# Estimates from a network trained on simulations for real and hypothetical materials (not first-principles results)

Q: What does ML-r²SCAN give for rhombohedral BaLi5AgB6O14 (#148)?
A: The enthalpy of formation is -2.34 eV atom⁻¹.

Q: What does ML-r²SCAN give for the (001) monoclinic Cu2Ti2O5 surface (#12)?
A: The surface energy per unit area is 0.56 J m-2.